Rough figures, taken from calculations and perturbed at random.

When 1L-LaOBr/1L-BiTeCl (remark: this method failed a lab check: barrier for holes) is treated with approximate r²SCAN+rVV10 with HSE06 band edges, the Ev(BiTeCl) - Ev(LaOBr) is about 0.5 eV.
According to approximate r²SCAN+rVV10 with HSE06 band edges, the Ev(Bi2Te3) - Ev(SrFI) for 1L-SrFI/1L-Bi2Te3 (remark: this method failed a lab check: barrier for holes) equals 1.65 eV.
The approximate r²SCAN+rVV10 with HSE06 band edges number for the Ev(ZrNCl) - Ev(MgAl2S4) of 1L-MgAl2S4/1L-ZrNCl (remark: this method failed a lab check: barrier for holes) is about -1.6 eV.
Approximate r²SCAN+rVV10 with HSE06 band edges Ev(Mo0.5W0.5Se2) - Ev(MgI2) for 1L-MgI2/1L-W0.5Mo0.5Se2 (remark: this method failed a lab check: barrier for holes): 0.92 eV.
[approximate r²SCAN+rVV10 with HSE06 band edges] The Ev(arsenene) - Ev(WTeS) for 1L-WTeS/1L-arsenene (remark: this method failed a lab check: barrier for holes) is about 0.48 eV.
Property: Ev(GaSe) - Ev(PtSeS); system: 1L-PtSeS/1L-GaSe (remark: this method failed a lab check: barrier for holes); approximate r²SCAN+rVV10 with HSE06 band edges value: 0.7 eV.
For 1L-BiOCl/1L-HfS2 (remark: this method failed a lab check: barrier for holes), the Ev(HfS2) - Ev(BiOCl) expected from approximate r²SCAN+rVV10 with HSE06 band edges is about 1.4 eV.
The Ev(ZrSeS) - Ev(Mo0.75W0.25Te2) obtained with approximate r²SCAN+rVV10 with HSE06 band edges for 1L-W0.25Mo0.75Te2/1L-ZrSeS (remark: unreliable, as it has next to no gap; this method failed a lab check: barrier for holes) is -1.5 eV.
In the approximate r²SCAN+rVV10 with HSE06 band edges description of 1L-In2Se3-oct/1L-HfNI (remark: unreliable, as it has next to no gap; this method failed a lab check: barrier for holes), the Ev(HfNI) - Ev(In2Se3-oct) is about 0.90 eV.
Approximate r²SCAN+rVV10 with HSE06 band edges puts the Ev(GaS) - Ev(WTeSe) for 1L-WTeSe/1L-GaS (remark: this method failed a lab check: barrier for holes) at -1.65 eV.
The approximate r²SCAN+rVV10 with HSE06 band edges functional places the Ev(GeS) - Ev(In2Se3-oct) for In2Se3-oct on GeS (remark: unreliable, as it has next to no gap; this method failed a lab check: barrier for holes) at about 1.63 eV.
Density functional theory with approximate r²SCAN+rVV10 with HSE06 band edges puts the Ev(Sb2Te3) - Ev(WSeS) for 1L-WSeS/1L-Sb2Te3 (remark: this method failed a lab check: barrier for holes) at about 0.7 eV.
Approximate r²SCAN+rVV10 with HSE06 band edges predicts the Ev(Mo0.5W0.5Se2) - Ev(ZrSSe) for ZrSSe on Mo0.5W0.5Se2 (remark: this method failed a lab check: barrier for holes) to be 1.0 eV.
Density functional theory with approximate r²SCAN+rVV10 with HSE06 band edges puts the Ev(MoTeS) - Ev(GeH) for 1L-GeH/1L-MoTeS (remark: unreliable, as it has next to no gap; this method failed a lab check: barrier for holes) at -0.67 eV.
With exchange and correlation described by approximate r²SCAN+rVV10 with HSE06 band edges, the Ev(WSi2N4) - Ev(Bi2Te2Se) for 1L-Bi2Te2Se/1L-WSi2N4 (remark: this method failed a lab check: barrier for holes) is about -0.3 eV.
We consider 1L-PbO/1L-YOBr (remark: this method failed a lab check: barrier for holes), for which the approximate r²SCAN+rVV10 with HSE06 band edges Ev(YOBr) - Ev(PbO) is about -2.63 eV.
For antimonene on TeO2 (remark: this method failed a lab check: barrier for holes), approximate r²SCAN+rVV10 with HSE06 band edges gives the Ev(TeO2) - Ev(antimonene) as about -1.6 eV.
